{"compound": "R-3c LaAlO3(01-12) on Pm-3m CsPbCl3(110)", "method": "ML-r²SCAN+rVV10 with HSE06 band edges", "valence offset (film less substrate) [eV]": -1.48}
{"compound": "I-4 ZnIn2Te4(100) on C2/m As2Te3(100)", "method": "ML-r²SCAN+rVV10 with HSE06 band edges", "valence offset (film less substrate) [eV]": -0.67}
{"compound": "hexagonal MoSe2(0001) on a cubic GaAs(111)B substrate", "method": "ML-r²SCAN+rVV10 with HSE06 band edges", "valence offset (film less substrate) [eV]": -0.85}
{"compound": "P-3m1 BaMg2Bi2(0001) on F-43m InP(100), fit 2", "method": "ML-r²SCAN+rVV10 with HSE06 band edges", "valence offset (film less substrate) [eV]": 0.82}
{"compound": "cubic ThO2(111) on a cubic GaSb(111)A substrate", "method": "ML-r²SCAN+rVV10 with HSE06 band edges", "valence offset (film less substrate) [eV]": -4.03}
{"compound": "Pa-3 RuS2(100) on Pca21 Bi2MoO6(110)", "method": "ML-r²SCAN+rVV10 with HSE06 band edges", "valence offset (film less substrate) [eV]": 1.19}
{"compound": "tetragonal Ca2ZnN2(001) on a hexagonal CaTa4O11(10-12) substrate", "method": "ML-r²SCAN+rVV10 with HSE06 band edges", "valence offset (film less substrate) [eV]": 2.98}
{"compound": "rhombohedral CuCrO2(1-102) on a cubic GaAs(110) substrate", "method": "ML-r²SCAN+rVV10 with HSE06 band edges", "valence offset (film less substrate) [eV]": -0.85}
{"compound": "rhombohedral Sb2Te3(0001) on a cubic SnF3(100) substrate", "method": "ML-r²SCAN+rVV10 with HSE06 band edges", "valence offset (film less substrate) [eV]": 2.98}
{"compound": "orthorhombic BiNbO4(100) on a tetragonal Ba3TiS5(001) substrate", "method": "ML-r²SCAN+rVV10 with HSE06 band edges", "valence offset (film less substrate) [eV]": -2.45}
{"compound": "P2/c MgWO4(110) on Fm-3m CrN(100)", "method": "ML-r²SCAN+rVV10 with HSE06 band edges", "valence offset (film less substrate) [eV]": -3.28}
{"compound": "cubic KTaO3(110) on a tetragonal SmSF(001) substrate", "method": "ML-r²SCAN+rVV10 with HSE06 band edges", "remark": "4f levels left out", "valence offset (film less substrate) [eV]": -1.67}